Surrogate-model predictions for materials that may not exist.

[ML-r²SCAN] Ru2Si on GaN(0001): interface energy per unit area = 1.90 J/m^2